Estimates, from a fitted model

# ML-estimated refractive index n
In6PbSe10: 2.96
Sr0.1187Tl0.0103Cd0.541Pb0.33F2: 1.64
Tl3SbO3 [R3m]: 2.66
Tl2FeF6: 1.70
Rb2CuI4(H2O)2: 1.83
Cd0.8Pb0.2F2: 1.62
Li6O6SiSr: 1.65
potassium magnesium chloride (KMgCl3): 1.62
Ti0.15Al0.85BO3: 1.78
K5La2MgBr13: 1.74
Zn4Si2Au2O11: 1.99
AlI3K12O6: 1.67
Ca3Fe2Pb3O12: 2.32
In0.3Al0.7N: 2.22
KTbSe2 [R-3m]: 2.34
CaNi2O8P2: 1.73
SmBP2H5ClO9: 1.63
Li2Sc12ReW2O27: 2.12
MgCd2As2H4O10: 1.72
RuO1.9S0.1: 1.38
CaZrSi3O9 [P-6c2]: 1.68
K2Mn2Te3O12: 1.85
Cs3Hg2Cl7: 1.70
CrAsF6: 1.56
Tb2CdO4: 2.00
RbH2AsO4 [I-42d]: 1.54
Al0.06Ga0.94N: 2.32
CsZnBr3: 1.73
RbHgCl3: 1.75
W0.1Mo0.9O2 [P21/c]: 2.83
NiClF: 1.78
CaCrLaO4: 2.13